According to ML-DFT (r2SCAN), orthorhombic Sr$_4$GaFe$_3$Co$_5$Au$_3$ (Pmmm, #47) has a longitudinal sound velocity of 3.77 km/s.
At the ML-DFT (r2SCAN) level, trigonal Y$_6$ScAl$_{15}$Zn$_8$Ga$_2$ (P$\bar{3}$m1, #164) shows a longitudinal sound velocity of 5.75 km/s.
According to ML-DFT (r2SCAN), tetragonal AuAg$_3$Zn$_4$ intermetallic (P4/mmm, #123) has a longitudinal sound velocity of 3.71 km/s.
At the ML-DFT (r2SCAN) level, orthorhombic barium lanthanum germanide (BaLaGe$_2$) (Cmcm, #63) shows a longitudinal sound velocity of 3.80 km/s.
At the ML-r2SCAN+rVV10 level, monoclinic Cu(O$_2$)F$_3$ (P2/m, #10) shows a longitudinal sound velocity of 4.30 km/s.
At the ML-r2SCAN+U level, monoclinic FeTi$_4$Ge$_2$TaO$_{16}$ (C2/m, #12) shows a longitudinal sound velocity of 8.39 km/s.
According to ML-r2SCAN+U, tetragonal strontium titanium oxide (Sr$_3$TiO$_5$) (I4/mcm, #140) has a longitudinal sound velocity of 5.66 km/s.
According to ML-DFT (r2SCAN), tetragonal silver platinum germanide (AgPt$_5$Ge) (P4/mmm, #123) has a longitudinal sound velocity of 4.07 km/s.